Estimates, from a fitted model

For each compound: ML-estimated band gap [electron volts]; ML-estimated melting point [K]; ML-estimated static dielectric constant
Se2Pb3I8Hg3 | 2.05 689 24
NaBi$_{0.92}$Lu$_{0.08}$S$_{2}$ | 1.03 1150 47
HgAl2Te4 | 1.79 1143 12
Sr$_{3}$Mn$_{0.05}$Ca$_{0.95}$O$_{4}$ | 4.67 2400 16
RbCuS | 2.27 1017 7.4
Cs$_{2}$NdAgBr$_{6}$ | 3.82 924 10
SnAl1.92Fe0.08O3F2 | 3.73 1353 13
Ca$_{2}$Ce$_{2}$Bi$_{3}$ | 0.08 1652 24
Ca$_{2}$Cd$_{0.99}$Mn$_{0.01}$TeO$_{6}$ | 3.72 1915 14
FeCl0.08H1.92 | 2.63 816 13
C0.97Li0.03O2 | 7.35 280 2.5
P2RbS7Yb | 2.18 1041 9
Ni$_{0.89}$Fe$_{0.11}$O [R-3m, rhombohedral] | 3.69 1972 13
Rb$_{0.4}$Cs$_{0.6}$LaTe$_{2}$ | 2.50 1443 11
Ru0.8Pd0.2S1.92 | 0.94 1476 17
Cu2Zn0.9Cd0.1SnS4 | 1.50 1265 11
AlIn$_{0.96}$Ga$_{0.04}$P$_{2}$ [F-43m, cubic] | 2.37 1545 11
SeS$_{3}$ [P-42$_{1}$c, tetragonal] | 2.27 376 6.6
K$_{2}$P$_{2}$Se$_{0.1}$S$_{5.9}$ | 2.62 725 8.0
Al$_{2}$Cd$_{2}$Eu$_{3}$P$_{6}$Sr | 1.02 1536 17
LaYH$_{6}$ | 2.26 1312 21
Cu$_{2}$CoIn$_{0.04}$Sn$_{0.96}$Se$_{4}$ | 1.15 979 14
Mo0.27Ru0.73S2 | 1.27 1544 16
CsCeO$_{2}$ | 3.04 1924 17